{"compound": "ScBiS₃", "space_group": "C2/m, no. 12", "method": "ML-r2SCAN + SOC", "conduction spin splitting coefficient α [eV Å]": 0.0000}
{"compound": "CsAgThCl₆", "space_group": "P-1, no. 2", "method": "ML-r2SCAN + SOC", "conduction spin splitting coefficient α [eV Å]": 0.0000}
{"compound": "V₄Co₅As₅", "space_group": "I-4, no. 82", "method": "ML-r2SCAN + SOC", "conduction spin splitting coefficient α [eV Å]": 0.0567}
{"compound": "CrH₄C₆O₃", "space_group": "P-1, no. 2", "method": "ML-r2SCAN + SOC", "conduction spin splitting coefficient α [eV Å]": 0.0000}
{"compound": "Ni₄Hf₃SnO₁₂", "space_group": "P-1, no. 2", "method": "ML-r2SCAN + SOC", "conduction spin splitting coefficient α [eV Å]": 0.0000}
{"compound": "MgTi₅O₁₁", "space_group": "Pnma, no. 62", "method": "ML-r2SCAN + SOC", "conduction spin splitting coefficient α [eV Å]": 0.0000}
{"compound": "GeW2Se4S", "space_group": "P3m1", "method": "ML-r2SCAN + SOC", "conduction spin splitting coefficient α [eV Å]": 0.3119}
{"compound": "ordered Na₀.₈Cs₀.₂Br", "space_group": "I4/m, no. 87", "method": "ML-r2SCAN + SOC", "conduction spin splitting coefficient α [eV Å]": 0.0000}
{"compound": "TlSnSbTe3", "space_group": "P3m1", "method": "ML-r2SCAN + SOC", "conduction spin splitting coefficient α [eV Å]": 0.9365}
{"compound": "CaPb₃I₈", "space_group": "R-3m, no. 166", "method": "ML-r2SCAN + SOC", "conduction spin splitting coefficient α [eV Å]": 0.0000}
{"compound": "VSe2ICl", "space_group": "P-1", "method": "ML-r2SCAN + SOC", "conduction spin splitting coefficient α [eV Å]": 0.0000}
{"compound": "Sn₅H₈ClN₅O₆", "space_group": "P-1, no. 2", "method": "ML-r2SCAN + SOC", "conduction spin splitting coefficient α [eV Å]": 0.0000}